Q: What does ML-r2SCAN give for rhombohedral O8 P2 Zn3 (space group R3, #146)?
A: The maximum phonon frequency is 1183 1/cm.

Q: What does ML-r²SCAN+U give for rhombohedral Fe1 Ga2 Mn1 O6 (space group R3, #146)?
A: The maximum phonon frequency is 680 1/cm.

Task: estimate the ML-r²SCAN+rVV10 result for Li6TaVTe8 (space group P-43m).
Answer: maximum phonon frequency 355 1/cm

Q: What does ML-r2SCAN give for tetragonal Ca1 Cu16 Si12 Y3 (space group P4/mmm, #123)?
A: The maximum phonon frequency is 387 1/cm.

Q: What does ML-r2SCAN give for rhombohedral La8 O8 S3 Se1 (space group R-3m, #166)?
A: The maximum phonon frequency is 532 1/cm.

Task: estimate the ML-r²SCAN+rVV10 result for orthorhombic Ba2 Ce1 S5 Zn1 (space group Cmc21, #36).
Answer: maximum phonon frequency 343 1/cm

Q: What does ML-r2SCAN give for cubic Co5 La3 O12 (space group Ia-3d, #230)?
A: The maximum phonon frequency is 666 1/cm.

Q: What does ML-r2SCAN give for monoclinic Cd1 Cu2 Ge1 S3 Se1 (space group Cm, #8)?
A: The maximum phonon frequency is 378 1/cm.